Surrogate-model predictions

At the ML-r²SCAN+rVV10 level, Fe (100)/XeF$_2$ (101) (remark: this method failed a lab check: work of separation) shows a work of separation of 2.96 J/m². At the ML-r²SCAN+rVV10 level, Ca (110)/TaNi$_2$ (110) shows a work of separation of 2.28 J/m². According to ML-r²SCAN+rVV10, Nb$_5$N$_6$ (0001)/BaAu$_2$O$_4$ (110) (remark: this method failed a lab check: work of separation) has a work of separation of 3.62 J/m². At the ML-r²SCAN+rVV10 level, AlB2-type YSi$_2$ (10-10)/LaTe (100) shows a work of separation of 1.29 J/m². At the ML-r²SCAN+rVV10 level, P63/mmc Tc(10-11) on I-42m Zr3GeO8(001) (remark: this method failed a lab check: work of separation) shows a work of separation of 2.08 J/m². At the ML-r²SCAN+rVV10 level, I41/amd ScPO4(100) on I-42m Cu2CdSnS4(103) shows a work of separation of 0.31 J/m². At the ML-r²SCAN+rVV10 level, SrTl (100)/MgPd (110) shows a work of separation of 1.73 J/m². At the ML-r²SCAN+rVV10 level, PtAl (100)/TiAl$_3$ (001) shows a work of separation of 3.06 J/m². At the ML-r²SCAN+rVV10 level, LaGa$_2$ (10-12)/TiO$_2$ (100) [P4$_2$/mnm] (remark: this method failed a lab check: work of separation) shows a work of separation of 1.35 J/m². According to ML-r²SCAN+rVV10, P6/mmm SrAg5(0001) on P4/mmm TiAlN2(001) [rock salt (100)] has a work of separation of 1.62 J/m². At the ML-r²SCAN+rVV10 level, ZrRu (111)/SrMg$_2$As$_2$ (10-11) (remark: this method failed a lab check: work of separation) shows a work of separation of 2.17 J/m². According to ML-r²SCAN+rVV10, Co$_2$Si (001)/TaRu (101) has a work of separation of 4.5 J/m². At the ML-r²SCAN+rVV10 level, ZrSiSe (001)/ScPt (110) shows a work of separation of 1.13 J/m². According to ML-r²SCAN+rVV10, ZnPtF$_6$ (01-12)/AlPO$_4$ (10-10) has a work of separation of 1.05 J/m². According to ML-r²SCAN+rVV10, Ag(001) on MgB-ended MgB2(10−14) (aluminium diboride structure) (remark: this method has passed no lab check, and failed one on pairs that react) has a work of separation of 1.99 J/m². At the ML-r²SCAN+rVV10 level, R-3m Pt2Te3(0001) on Fm-3m VN(100) shows a work of separation of 0.73 J/m². At the ML-r²SCAN+rVV10 level, NbSe$_3$ (001)/Nb (110) shows a work of separation of 2.95 J/m². According to ML-r²SCAN+rVV10, TiAl$_3$ (101)/Nb$_3$Se$_4$ (10-10) has a work of separation of 1.86 J/m². According to ML-r²SCAN+rVV10, P-4m2 InGaSb2(100) [zincblende (110)] on Pm-3m Rb3AuO(110) has a work of separation of 0.53 J/m². According to ML-r²SCAN+rVV10, YGe (010)/VB (010) has a work of separation of 3.12 J/m². According to ML-r²SCAN+rVV10, RbHoO$_2$ (10-11)/KNdTe$_2$ (10-14) has a work of separation of 0.63 J/m². At the ML-r²SCAN+rVV10 level, SrMoO4 (001) [I41/a] grown on LaCrO3 (001) [Pnma] shows a work of separation of 1.01 J/m². According to ML-r²SCAN+rVV10, ZrC (100)/LaVO$_4$ (010) (remark: this method failed a lab check: work of separation) has a work of separation of 1.3 J/m². At the ML-r²SCAN+rVV10 level, TiSi$_2$ (111) [Fddd]/Li$_2$PdO$_2$ (001) (remark: this method failed a lab check: work of separation) shows a work of separation of 1.09 J/m². At the ML-r²SCAN+rVV10 level, NdSF (001)/AlInP$_2$ (112) [zincblende (110)] shows a work of separation of 0.6 J/m². According to ML-r²SCAN+rVV10, Cu$_3$Al (021)/YbSi$_2$ (11-20) has a work of separation of 2 J/m². According to ML-r²SCAN+rVV10, I4/mcm Nb5Si3(100) on P63/mmc Pt2B(0001) has a work of separation of 4.33 J/m². At the ML-r²SCAN+rVV10 level, Mo (110)/PtCoO$_2$ (01−12) (remark: this method has passed no lab check, and failed one on pairs that react) shows a work of separation of 3.93 J/m². According to ML-r²SCAN+rVV10, CaSO$_4$ (010)/CaZn$_2$P$_2$ (0001) has a work of separation of 0.31 J/m². At the ML-r²SCAN+rVV10 level, C2/m Zn2V2O7(021) on Pm-3m Sr3BiN(100) shows a work of separation of 1.21 J/m². At the ML-r²SCAN+rVV10 level, Gd$_3$GaO$_6$ (110)/Ag$_3$PSe$_4$ (110) shows a work of separation of 0.67 J/m². According to ML-r²SCAN+rVV10, Ca (111)/Ta$_2$Si (101) (remark: this method has passed no lab check, and failed one on pairs that react) has a work of separation of 2.02 J/m².